## Mo4Pt3Ge7 [F222]
ML-r2SCAN results
Young's modulus: 214 GPa

## La3MgZr8Mn6Zn3Ga6 [P1]
ML-r2SCAN results
Young's modulus: 115 GPa

## MgGe2Ru2 [Cmcm]
ML-r2SCAN results
Young's modulus: 195 GPa

## LaMn2PN [Cmcm]
ML-r2SCAN results
Young's modulus: 183 GPa

## Mg7Cu8Mo11O42 [Amm2]
ML-r2SCAN+U results
Young's modulus: 135 GPa

## marrite (AgPbAsS3)
ML-r2SCAN+rVV10 results
Young's modulus: 37.3 GPa

## Sr2Ac7 [P-31m]
ML-r2SCAN results
Young's modulus: 26.6 GPa

## Zr2MnIr2CuAl2 [P-4m2]
ML-r2SCAN results
Young's modulus: 147 GPa

## ZrCuSi2 [P4/nmm]
ML-r2SCAN results
Young's modulus: 231 GPa

## Pb2SbTe3 [P-3m1]
ML-r2SCAN results
Young's modulus: 49.8 GPa

## CuNi3Se6 [Pmm2]
ML-r2SCAN results
Young's modulus: 82 GPa

## SrLu11ScAg3 [P3m1]
ML-r2SCAN results
Young's modulus: 66 GPa